ML estimates for known or invented materials (not first-principles results)

| Crystal | Functional | Remark | Static dielectric constant |
|---|---|---|---|
| amorphous Hf74N16Zr10 oxide | ML-r2SCAN | a learned potential made the glass | 19.2 |